ML-r²SCAN gives PbScZn2 [P4/mmm, tetragonal] a plasma frequency of 5.44 eV. ML-r²SCAN gives Er2Mn3Ga22Co3 [I-42m, tetragonal] a plasma frequency of 2.07 eV.